These calculated values have been blurred a little, so none is exact

Within approximate HSE06, N on the C sublattice directly beside the C vacancy in zinc-blende SiC is found to have an energy released by the reaction N_C(+1) + v_C(0) + e⁻ → N_C–v_C(0) of 0.53 eV.
Within approximate HSE06, the Mg_Zn-W_In complex in InGaZnO4 (P2/m) (an ordered alloy) is found to have a E_B (neutral) of -0.02 eV.
Within approximate HSE06, the Ba_Hf-Sc_Hf complex in monoclinic HfO2 (remark: the host may rearrange around Ba_Hf–Sc_Hf(-1); the host may rearrange around Ba_Hf(0)) is found to have a binding energy (positive if they attract) (Ba_Hf(0) + Sc_Hf(-1) → Ba_Hf–Sc_Hf(-1)) of 0.94 eV.
Within approximate HSE06, the nearest-neighbour configuration of Y at a site normally held by Al and Be on the Al sublattice in wurtzite AlN (P63mc) is found to have a binding energy (positive if they attract) (Be_Al(-1) + Y_Al(0) → Be_Al–Y_Al(-1)) of 0.44 eV.